Values estimated by a neural network for known or invented materials.

When Cs5SnAs2P (P2_1/c, monoclinic) is calculated with ML-r2SCAN+rVV10, the vibrational free energy at 50 K is 14 meV atom⁻¹.

When Tb3Sc3As4 (I-43d, cubic) is calculated with ML-r2SCAN, the vibrational free energy at 50 K is 27 meV atom⁻¹.

When Ba3SrLaAl3O10 (P2_12_12_1, orthorhombic) is calculated with ML-r2SCAN, the vibrational free energy at 50 K is 61 meV atom⁻¹.

When LiDyTe2 (R-3m, rhombohedral) is calculated with ML-r2SCAN, the vibrational free energy at 50 K is 20 meV atom⁻¹.

When ScNb6P4 (P-6m2, hexagonal) is calculated with ML-r2SCAN, the vibrational free energy at 50 K is 44 meV atom⁻¹.

When AlIr2Te4 (Fd-3m, cubic) is calculated with ML-r2SCAN+rVV10, the vibrational free energy at 50 K is 28 meV atom⁻¹.

When NaSbO3 (sodium antimonate) (C2/c, monoclinic) is calculated with ML-r2SCAN, the vibrational free energy at 50 K is 67 meV atom⁻¹.

When Sr6Ca8B3Te15S2 (Pmn2_1, orthorhombic) is calculated with ML-r2SCAN+rVV10, the vibrational free energy at 50 K is 27 meV atom⁻¹.

We ran ML-r2SCAN+U on BaCrP2O7 (P-1, triclinic) and found that its vibrational free energy at 50 K is 87 meV atom⁻¹.

We ran ML-r2SCAN on AsCuSnSe4 (Imma, orthorhombic) and found that its vibrational free energy at 50 K is 23 meV atom⁻¹.

When AuSn2 (Fm-3m) is calculated with ML-r2SCAN, the vibrational free energy at 50 K is 13 meV atom⁻¹.

We ran ML-r2SCAN+rVV10 on Rb3YSc2Se6 (C2/m, monoclinic) and found that its vibrational free energy at 50 K is 23 meV atom⁻¹.

When FeRuO4 (P2/c, monoclinic) is calculated with ML-r2SCAN, the vibrational free energy at 50 K is 71 meV atom⁻¹.

When Zr2TiNi4Sb4 (I-42m, tetragonal) is calculated with ML-r2SCAN, the vibrational free energy at 50 K is 33 meV atom⁻¹.

When Cu2Y2O5 (Pna2_1, orthorhombic) is calculated with ML-r2SCAN, the vibrational free energy at 50 K is 59 meV atom⁻¹.

We ran ML-r2SCAN on MgTiTeO6 (P-31c) and found that its vibrational free energy at 50 K is 76 meV atom⁻¹.

When Ho2SiO5 (holmium monosilicate) (C2/c, monoclinic) is calculated with ML-r2SCAN, the vibrational free energy at 50 K is 75 meV atom⁻¹.

We ran ML-r2SCAN on CaHf4BN7 (Imma, orthorhombic) and found that its vibrational free energy at 50 K is 74 meV atom⁻¹.

When NiCuSc2 (P-3m1) is calculated with ML-r2SCAN, the vibrational free energy at 50 K is 29 meV atom⁻¹.

We ran ML-r2SCAN on Sc4PtO6 (R-3c, rhombohedral) and found that its vibrational free energy at 50 K is 62 meV atom⁻¹.

We ran ML-r2SCAN on Sr2Ge3O8 (C2/m) and found that its vibrational free energy at 50 K is 69 meV atom⁻¹.

We ran ML-r2SCAN+rVV10 on K2CdCu2Sn2Se5S2 (C222_1, orthorhombic) and found that its vibrational free energy at 50 K is 25 meV atom⁻¹.

We ran ML-r2SCAN+U on AgFeO4 (I4_1md, tetragonal) and found that its vibrational free energy at 50 K is 64 meV atom⁻¹.

We ran ML-r2SCAN on Sr3Ag2Sb2Pb3O12 (P-1) and found that its vibrational free energy at 50 K is 49 meV atom⁻¹.

We ran ML-r2SCAN on K4NaPaNiSe9 (Cmcm, orthorhombic) and found that its vibrational free energy at 50 K is 22 meV atom⁻¹.

When SrMgO2 (Fmm2) is calculated with ML-r2SCAN, the vibrational free energy at 50 K is 59 meV atom⁻¹.

When LuB3O6 (P-3m1, trigonal) is calculated with ML-r2SCAN, the vibrational free energy at 50 K is 114 meV atom⁻¹.

When GaSiO3 (P-31m, trigonal) is calculated with ML-r2SCAN, the vibrational free energy at 50 K is 90 meV atom⁻¹.

When Tl3NbS4 (I-43m, cubic) is calculated with ML-r2SCAN+rVV10, the vibrational free energy at 50 K is 24 meV atom⁻¹.

We ran ML-r2SCAN+rVV10 on LiRbGa2Te4 (I-4, tetragonal) and found that its vibrational free energy at 50 K is 23 meV atom⁻¹.

We ran ML-r2SCAN+U on LaCoSeO6 (P312, trigonal) and found that its vibrational free energy at 50 K is 76 meV atom⁻¹.

We ran ML-r2SCAN+rVV10 on TiBr4 (titanium tetrabromide) (P2_1/c, monoclinic) and found that its vibrational free energy at 50 K is 22 meV atom⁻¹.